# Output of a DFT surrogate (not simulated directly)

ML-r2SCAN gives Lu17Al6VO36 (space group P21) a predicted band gap of 1.25 eV.
ML-HSE06 predicts that Sr9Zn11Sb16 (space group R-3) has a predicted band gap of 0.04 eV.
ML-r2SCAN gives RuSc on amorphous ZrO2 (remark: a learned potential made the glass) a W<sub>sep</sub> (unrelaxed) of 4.21 J/m^2.
ML-r2SCAN predicts that Mg3Sc12TeAu2C6 (space group Immm) has a predicted band gap of 0.00 eV.